| Compound | Symmetry | Method | Result |
|---|---|---|---|
| Al$_{2}$SnTi$_{3}$ | Cmmm, #65 | ML-DFT (r2SCAN) | resistivity times mean free path 15.0 ×10⁻¹⁶ Ω m² |
| Ba$_{12}$C$_{8}$Cd$_{2}$O$_{11}$ | P-1, #2 | ML-r2SCAN with spin–orbit coupling | r2SCAN gap with the coupling 1.30 eV |